Estimates for ideal, clean interfaces

According to estimated r²SCAN+rVV10, an YGa₂(112̄0) (P6/mmm)/Ti₃Ge(110) (I4̄) stack has an ideal work of separation of 2.53 J/m^2.
At the estimated r²SCAN+rVV10 level, R3m Sb2TeSe2(0001) on P2/c ScTaO4(010) shows an ideal work of separation of 0.34 J/m^2.
According to estimated r²SCAN+rVV10, a Cu₃Al(100) (Pmmn)/AlTi₄N₃(0001) (P6₃/mmc) stack has an ideal work of separation of 4.3 J/m^2.
At the estimated r²SCAN+rVV10 level, a ZrO₂(110) (Pca2₁)/Mg₂Ge(110) (Fm3̄m) stack shows an ideal work of separation of 1.69 J/m^2.
According to estimated r²SCAN+rVV10, TiAl(101)/wurtzite-structured ZnO(101̄0) (remark: this method failed a lab check: a work of adhesion's change between two substrates) has an ideal work of separation of 2.35 J/m^2.
At the estimated r²SCAN+rVV10 level, a Cu(100) (Fm3̄m)/Li₃Sb(100) (Fm3̄m) stack (remark: this method failed a lab check: work of separation) shows an ideal work of separation of 1.56 J/m^2.
According to estimated r²SCAN+rVV10, Fdd2 TiP2S6(100) on Pnma LaInO3(110) has an ideal work of separation of 0.81 J/m^2.
At the estimated r²SCAN+rVV10 level, an AlP(110) (F4̄3m)/AgCl(110) (Fm3̄m) stack shows an ideal work of separation of 1.48 J/m^2.
At the estimated r²SCAN+rVV10 level, a Zr₂Ni(101) (I4/mcm)/V₂GaC(0001) (P6₃/mmc) stack shows an ideal work of separation of 4.13 J/m^2.
At the estimated r²SCAN+rVV10 level, a PaN(100) (Fm3̄m)/SrSiO₃(100) (C2/c) stack (remark: this method failed a lab check: work of separation) shows an ideal work of separation of 1.02 J/m^2.
According to estimated r²SCAN+rVV10, a LaRh₂(111) (Fd3̄m)/ThO₂(111) (Fm3̄m) stack (remark: this method failed a lab check: work of separation) has an ideal work of separation of 1.21 J/m^2.
According to estimated r²SCAN+rVV10, a TiH₂(101) (I4/mmm)/GeTe(111) (Fm3̄m) stack (remark: this method failed a lab check: work of separation) has an ideal work of separation of 0.88 J/m^2.
At the estimated r²SCAN+rVV10 level, a Zr₂Se(110) (Pnnm)/CoSi₂(111) (Fm3̄m) stack shows an ideal work of separation of 3.66 J/m^2.
At the estimated r²SCAN+rVV10 level, a TaMoN(001) (P4/nmm)/Hf₂Ge(211) (I4/mcm) stack shows an ideal work of separation of 2.34 J/m^2.
According to estimated r²SCAN+rVV10, a Pd₇Se₂(001) (P2₁/c)/ScVO₄(101) (I4₁/amd) stack (remark: this method failed a lab check: work of separation) has an ideal work of separation of 0.92 J/m^2.
At the estimated r²SCAN+rVV10 level, Pnma IrSi(011) on R-3m CaCN2(01-12) (remark: this method failed a lab check: work of separation) shows an ideal work of separation of 1.46 J/m^2.